# Machine-learning estimates for possibly hypothetical materials

| Formula | Theory | Remark | Estimated band gap energy by the Tauc method [eV] |
|---|---|---|---|
| a-Nb<sub>2</sub>O<sub>5</sub>–SiO<sub>2</sub> (48.1 mol% Nb<sub>2</sub>O<sub>5</sub>, 51.9 mol% SiO<sub>2</sub>) | ML-r²SCAN with HSE06's shift | a learned potential made the glass; this method failed a lab check | 4.39 |
| a-ZrO<sub>2</sub>–SiO<sub>2</sub> (57 mol% ZrO<sub>2</sub>, 43 mol% SiO<sub>2</sub>) | ML-r²SCAN with HSE06's shift | a learned potential made the glass; this method failed a lab check | 5.46 |
| a-Ta<sub>0.93</sub>Al<sub>0.07</sub>O<sub>0.54</sub>N<sub>1.26</sub> | ML-r²SCAN with HSE06's shift | a learned potential made the glass; this method failed a lab check | 3.03 |
| a-Ge<sub>21</sub>Te<sub>40</sub>Se<sub>39</sub> (at.%) | ML-r²SCAN with HSE06's shift | a learned potential made the glass; this method failed a lab check | 0.99 |
| amorphous Al81B19 oxide | ML-r²SCAN with HSE06's shift | a learned potential made the glass; this method failed a lab check | 5.92 |
| amorphous Ta59La24N17 oxide | ML-r²SCAN with HSE06's shift | a learned potential made the glass; this method failed a lab check | 4.49 |
| amorphous Si88Al12 oxynitride with 27% N | ML-r²SCAN with HSE06's shift | a learned potential made the glass; this method failed a lab check | 5.70 |
| amorphous Hf89La6Si5 oxide | ML-r²SCAN with HSE06's shift | a learned potential made the glass; this method failed a lab check | 5.55 |